Estimates for ideal, clean interfaces

crystal	theory	remark	work of separation [J m-2]
film of cubic Na (100) on hexagonal Ta₄AlC₃ (0001)	ML-r2SCAN+rVV10	-	1.3
Fddd TiSi2(010) on P42/nmc ZrO2(001)	ML-r2SCAN+rVV10	this method failed a lab check: work of separation	1.4
film of rhombohedral Ti₂O₃ (0001) on cubic V (110)	ML-r2SCAN+rVV10	-	2.8
film of tetragonal Ti₅Te₄ (100) on cubic ThN (100)	ML-r2SCAN+rVV10	-	0.8
film of cubic Nb (110) on tetragonal Cr₅B₃ (001)	ML-r2SCAN+rVV10	-	5.3
film of tetragonal NbP (103) on W (111) (Im-3m)	ML-r2SCAN+rVV10	-	3.6
film of hexagonal BaAg₅ (0001) on trigonal MgBe₂N₂ (0001)	ML-r2SCAN+rVV10	this method failed a lab check: work of separation	0.9
film of orthorhombic Ru₅Si₃ (100) on hexagonal CdS (10-10)	ML-r2SCAN+rVV10	this method failed a lab check: work of separation	1.7